Properties predicted by machine learning for materials that may not exist (not calculations)

ML-HSE06+SOC gives In0.4375Al0.5625As/In0.5Al0.5P on InP(001) (remark: this method failed a lab check) a VBO (In$_{0.4375}$Al$_{0.5625}$As relative to In$_{0.5}$Al$_{0.5}$P) of 0.26 eV. ML-HSE06+SOC predicts that the interface of In$_{0.125}$Al$_{0.625}$Ga$_{0.25}$As with GaAsP (P fraction 0.0625) (substrate: GaAs(110)) (remark: this method failed a lab check) has a VBO (In$_{0.125}$Al$_{0.625}$Ga$_{0.25}$As relative to GaAs$_{0.9375}$P$_{0.0625}$) of -0.26 eV.